amorphous Sn45La31Hf15In9 oxide | ML-r2SCAN+rVV10 (remark: a learned potential made the glass) | density 6.89 g/cm³
amorphous Si54W46 oxynitride with 14% N | ML-r2SCAN+rVV10 (remark: a learned potential made the glass) | density 4.45 g/cm³
amorphous Sn-Zn-Ga-Si-O (cation ratio Sn:Zn:Ga:Si = 65:15:15:5) | ML-r2SCAN+rVV10 (remark: a learned potential made the glass) | density 6.12 g/cm³
amorphous iron-tantalum-zirconium (71 at.% Fe, 15 at.% Ta and 14 at.% Zr) | ML-r²SCAN (remark: a learned potential made the glass) | density 9.29 g/cm³
amorphous Si61Zn28Sr11 oxide | ML-r2SCAN+rVV10 (remark: a learned potential made the glass) | density 3.22 g/cm³
amorphous Ga-Zn-Ge-W-O (cation ratio Ga:Zn:Ge:W = 32:30:25:13) | ML-r2SCAN+rVV10 (remark: a learned potential made the glass) | density 5.27 g/cm³
amorphous Si-Ca-B-O (cation ratio Si:Ca:B = 51:35:14) | ML-r2SCAN+rVV10 (remark: a learned potential made the glass) | density 2.61 g/cm³
amorphous Si51Hf41Al8 oxide | ML-r2SCAN+rVV10 (remark: a learned potential made the glass) | density 5.03 g/cm³
amorphous Mg-Al-Zr-O (cation ratio Mg:Al:Zr = 47:28:25) | ML-r2SCAN+rVV10 (remark: a learned potential made the glass) | density 3.82 g/cm³
amorphous tantalum-yttrium-nickel-silicon (31 at.% Ta, 27 at.% Y, 22 at.% Ni and 20 at.% Si) | ML-r²SCAN (remark: a learned potential made the glass) | density 8.62 g/cm³
amorphous Lu-Bi-Ti-O (cation ratio Lu:Bi:Ti = 56:30:14) | ML-r2SCAN+rVV10 (remark: a learned potential made the glass) | density 8.50 g/cm³
amorphous Y₂₂Zn₁₉.₆Zr₆.₂O₂₆.₁N₂₆.₁ | ML-r2SCAN+rVV10 (remark: a learned potential made the glass) | density 5.31 g/cm³
amorphous Ga-Nb-O (cation ratio Ga:Nb = 57:43) | ML-r2SCAN+rVV10 (remark: a learned potential made the glass) | density 4.68 g/cm³
amorphous Zn46Sn34Mg20 oxide | ML-r2SCAN+rVV10 (remark: a learned potential made the glass) | density 5.67 g/cm³
amorphous Ta-Ba-O (cation ratio Ta:Ba = 73:27) | ML-r2SCAN+rVV10 (remark: a learned potential made the glass) | density 7.10 g/cm³
amorphous Y-Hf-Zr-O (cation ratio Y:Hf:Zr = 65:26:9) | ML-r2SCAN+rVV10 (remark: a learned potential made the glass) | density 6.33 g/cm³